ML-r²SCAN predicts that a-SiO2/a-HfO2 (oxide layer: 75% In + 25% Mo) (remark: a learned potential made the glass; this method failed a lab check; the HfO2 is largely crystalline) has a ΔVT of -0.16 V.